Crystal; Symmetry; Functional; Electron effective mass [m_e]
HfBaTeSe2; Pnma; ML-r²SCAN+rVV10; 0.40
C7H8N2Se; P21; ML-r²SCAN+rVV10; 4.0
V2Mn3Ca2Ba7O20; R-3m; ML-r²SCAN+U; 11.9
SnZn3Ti5Sm6O24; P4mm; ML-DFT-r2SCAN; 0.96
NiDy2SrO5; Immm; ML-r²SCAN+U; 0.74
C13H20N2O; P-1; ML-r²SCAN+rVV10; 6.0
NiBe14CuO16; Pmmm; ML-r²SCAN+U; 4.1
CaSb2F12; C2; ML-r²SCAN+rVV10; 0.90
InNa3Rb2Br6; C2/m; ML-r²SCAN+rVV10; 0.73
Pr2O3; C2/m; ML-DFT-r2SCAN; 1.06
SnMgN2; Pmc21; ML-HSE06 with spin-orbit coupling where it matters, over all directions; 0.203
SnCs2BaS4; I222; ML-DFT-r2SCAN; 0.55
TcInK7S6; P-3; ML-r²SCAN+rVV10; 4.7
Al2FeSbRu2O9; P-1; ML-DFT-r2SCAN; 10.7
RbLi16Sc4Ag3Cl32; Cmmm; ML-r²SCAN+U; 9.9
HoPtI; P-3m1; ML-r²SCAN+rVV10; 0.91